Machine-learning estimates, not calculations

P63/mmc Ti2AlC(0001) on C2/c Pd5B2(100); ML-r2SCAN+rVV10; work of separation (WoS) 4.49 J/m^2
Ti<sub>2</sub>AlN (10-10) (P6<sub>3</sub>/mmc)/CsH (100) (Fm-3m); ML-r2SCAN+rVV10 (remark: this method failed a lab check: work of separation); work of separation (WoS) 0.49 J/m^2
FeNi<sub>3</sub> (111) (Pm-3m)/AlAsO<sub>4</sub> (0001) (P3<sub>1</sub>21); ML-r2SCAN+rVV10 (remark: this method failed a lab check: work of separation); work of separation (WoS) 1.44 J/m^2
Au (100) (Fm-3m)/CdSe (11-20) (P6<sub>3</sub>mc); ML-r2SCAN+rVV10 (remark: this method failed a lab check: work of separation); work of separation (WoS) 0.97 J/m^2
Pnnm Zr2Se(110) on P4/mbm Ta3B2(111); ML-r2SCAN+rVV10; work of separation (WoS) 3.84 J/m^2
NbIr (101) (P4/mmm)/CsCuO (110) (Cmcm); ML-r2SCAN+rVV10 (remark: this method failed a lab check: work of separation); work of separation (WoS) 0.66 J/m^2
TaSb<sub>2</sub> (10-1) (C2/m)/HfMo<sub>2</sub> (100) (Fd-3m); ML-r2SCAN+rVV10; work of separation (WoS) 2.97 J/m^2
Fd-3m ZrMo2(110) on I4/mcm W2B(101); ML-r2SCAN+rVV10; work of separation (WoS) 6.36 J/m^2
BaSnO<sub>3</sub> (100) (Pm-3m)/MgGeAs<sub>2</sub> (001) (I-42d); ML-r2SCAN+rVV10; work of separation (WoS) 1.77 J/m^2
Ru (0001)–SrO-terminated cubic perovskite-type SrTiO<sub>3</sub> (001) interface; ML-r2SCAN+rVV10 (remark: this method failed a lab check: a work of adhesion's change between two substrates); interfacial cleavage energy 0.88 J/m^2
TbAs (100) (Fm-3m)/GaAs (110) (F-43m); ML-r2SCAN+rVV10 (remark: this method failed a lab check: work of separation); work of separation (WoS) 0.61 J/m^2
ScNi<sub>2</sub> (111) (Fd-3m)/Na<sub>2</sub>Se (111) (Fm-3m); ML-r2SCAN+rVV10 (remark: this method failed a lab check: work of separation); work of separation (WoS) 1.16 J/m^2
WC (10-10) (P-6m2)/CuNbO<sub>3</sub> (110) (C2/m); ML-r2SCAN+rVV10 (remark: this method failed a lab check: work of separation); work of separation (WoS) 1.57 J/m^2
P-6m2 TaN(11-20) on Cmcm ZrTe5(010); ML-r2SCAN+rVV10; work of separation (WoS) 1.25 J/m^2
MoSe<sub>2</sub> (0001) (P6<sub>3</sub>/mmc)/AgCuS (010) (Cmcm); ML-r2SCAN+rVV10; work of separation (WoS) 0.27 J/m^2
Ca (001)–B-type pentoxide-type Ta<sub>2</sub>O<sub>5</sub> (100) interface; ML-r2SCAN+rVV10 (remark: this method failed a lab check: a work of adhesion's change between two substrates); interfacial cleavage energy 1.74 J/m^2
CoB (210) (Pnma)/Mo (110) (Im-3m); ML-r2SCAN+rVV10; work of separation (WoS) 5.22 J/m^2
Al (111)–anti-anatase-type Mo<sub>2</sub>N (001) interface; ML-r2SCAN+rVV10 (remark: this method has passed no lab check, and failed one on pairs that react); interfacial cleavage energy 2.92 J/m^2
Li<sub>2</sub>S (111) (Fm-3m)/PbTe (111) (Fm-3m); ML-r2SCAN+rVV10; work of separation (WoS) 0.31 J/m^2
Nb (110) (Im-3m)/MoSi<sub>2</sub> (001) (I4/mmm); ML-r2SCAN+rVV10; work of separation (WoS) 4.49 J/m^2
I4/mcm Zr2Ni(110) on I-42d AgInTe2(001); ML-r2SCAN+rVV10 (remark: this method failed a lab check: work of separation); work of separation (WoS) 2.79 J/m^2
Cs (100) (Im-3m)/FeAl<sub>3</sub>Si<sub>2</sub> (100) (Pbcn); ML-r2SCAN+rVV10; work of separation (WoS) 0.95 J/m^2
TaC (100) (Fm-3m)/Ni<sub>2</sub>In<sub>3</sub> (01-11) (P-3m1); ML-r2SCAN+rVV10; work of separation (WoS) 2.1 J/m^2
Pnma TiB(001) on Pnnm CuSe2(010); ML-r2SCAN+rVV10; work of separation (WoS) 3.28 J/m^2
R-3c GaBO3(10-11) on R-3m B(10-11); ML-r2SCAN+rVV10; work of separation (WoS) 2.12 J/m^2
Ir (001)–orthorhombic perovskite-type LaInO<sub>3</sub> (010) interface; ML-r2SCAN+rVV10 (remark: this method failed a lab check: a work of adhesion's change between two substrates); interfacial cleavage energy 2.48 J/m^2
P6222 NbGe2(0001) on F-43m GaN(110); ML-r2SCAN+rVV10 (remark: this method failed a lab check: work of separation); work of separation (WoS) 2.05 J/m^2
C2/c Nb2O5(001) on F-43m Li2AgSb(110); ML-r2SCAN+rVV10; work of separation (WoS) 1.51 J/m^2
Al (001)–bixbyite-type Sc<sub>2</sub>O<sub>3</sub> (110) interface; ML-r2SCAN+rVV10 (remark: this method failed a lab check: a work of adhesion's change between two substrates); interfacial cleavage energy 1.1 J/m^2
TaP (001) (I4<sub>1</sub>md)/Na<sub>2</sub>O (111) (Fm-3m); ML-r2SCAN+rVV10 (remark: this method failed a lab check: work of separation); work of separation (WoS) 1.7 J/m^2
Pt<sub>3</sub>Ge (211) (I4/mcm)/PdSe<sub>2</sub> (001) (Pbca); ML-r2SCAN+rVV10 (remark: this method failed a lab check: work of separation); work of separation (WoS) 1.27 J/m^2
Ti (0001)–orthorhombic perovskite-type CaTiO<sub>3</sub> (100) interface; ML-r2SCAN+rVV10 (remark: this method failed a lab check: a work of adhesion's change between two substrates); interfacial cleavage energy 2.78 J/m^2